Estimated by a model fitted to DFT

compound	theory	remark	work of separation [J/m²]
BaNbO3(111) [Pm-3m]/WC(10-11) [P-6m2] junction	estimated r2SCAN+rVV10	-	2.94
Ga4GeO8(20-1) [C2/m]/InAs(111)A [F-43m] junction	estimated r2SCAN+rVV10	-	1.15
Fm-3m Co2FeAl(110) on Pm-3m YAg(100)	estimated r2SCAN+rVV10	-	3.33
PaAs(100) [Fm-3m]/AuZn(110) [Pm-3m] junction	estimated r2SCAN+rVV10	-	1.72
Ni(100) [Fm-3m]/Zr5Te4(110) [I4/m] junction	estimated r2SCAN+rVV10	-	2.29
DyH2(111) [Fm-3m]/ErSb(100) [Fm-3m] junction	estimated r2SCAN+rVV10	-	1.34
Fddd TiGe2(010) on Pnnm InS(010)	estimated r2SCAN+rVV10	this method failed a lab check: work of separation	1.41
ZrIr3(100) [Pm-3m]/TaC(100) [Fm-3m] junction	estimated r2SCAN+rVV10	-	3.97